monoclinic AgCuAl2O4 (#11) was studied in ML-HSE06, where its predicted VBM–CBM gap equals 2.48 eV.

Within ML-HSE06, monoclinic NaCrBr4 (#15) is found to have a predicted VBM–CBM gap of 2.71 eV.